ML-r²SCAN gives Ra$_{2}$SiGe$_{2}$As$_{5}$P (space group #12) a Poisson ratio of 0.273.
ML-r²SCAN predicts that Sr$_{11}$Tc$_{4}$O$_{24}$ (space group #88) has a Poisson ratio of 0.290.
ML-r²SCAN predicts that HfY$_{6}$Zn$_{5}$ (space group #65) has a Poisson ratio of 0.263.
ML-r²SCAN gives Rb2KTlF4 (space group P2/m) a Poisson ratio of 0.323.
ML-r²SCAN gives Ca$_{2}$Ti$_{2}$Zn$_{2}$Si$_{3}$O$_{14}$ (space group #147) a Poisson ratio of 0.309.
ML-r²SCAN predicts that In$_{3}$Ir$_{4}$Pd$_{2}$Pt (space group #25) has a Poisson ratio of 0.341.
ML-r²SCAN predicts that VCr$_{14}$Mn (space group #65) has a Poisson ratio of 0.128.
ML-r²SCAN gives Sr2Au4In3 (space group Cmce) a Poisson ratio of 0.367.
ML-r2SCAN+rVV10 predicts that Ac6Sn2SbTe3 (space group C2/m) has a Poisson ratio of 0.259.
ML-r²SCAN gives Sc$_{4}$Mg$_{5}$Ru (space group #123) a Poisson ratio of 0.255.
ML-r²SCAN gives Nb7Fe6 (space group R-3m) a Poisson ratio of 0.300.
ML-r²SCAN predicts that La$_{4}$HfIr$_{5}$ (space group #123) has a Poisson ratio of 0.394.
ML-r²SCAN predicts that Na3LiAl4Te4S4 (space group P-4) has a Poisson ratio of 0.317.
ML-r2SCAN+U predicts that Ba(AlF$_{4}$)F (space group #15) has a Poisson ratio of 0.345.
ML-r²SCAN predicts that Nb$_{8}$V (space group #139) has a Poisson ratio of 0.415.
ML-r²SCAN predicts that RhCu$_{6}$Au (space group #123) has a Poisson ratio of 0.360.
ML-r²SCAN predicts that Ca$_{2}$YSi$_{4}$ (space group #71) has a Poisson ratio of 0.207.
ML-r²SCAN predicts that LiZnAlTeO$_{6}$ (space group #33) has a Poisson ratio of 0.284.
ML-r²SCAN predicts that Sc4Cu3 (space group P6/mmm) has a Poisson ratio of 0.332.
ML-r²SCAN predicts that CaY3Sr4 (space group P4/mmm) has a Poisson ratio of 0.248.
ML-r²SCAN predicts that Y$_{2}$HfRu$_{3}$Sn$_{3}$ (space group #38) has a Poisson ratio of 0.317.
ML-r²SCAN predicts that Cr$_{2}$CoSb (space group #44) has a Poisson ratio of 0.258.
ML-r²SCAN gives Tb$_{6}$Sr$_{23}$ (space group #72) a Poisson ratio of 0.251.
ML-r²SCAN predicts that CaRhCd (space group #63) has a Poisson ratio of 0.309.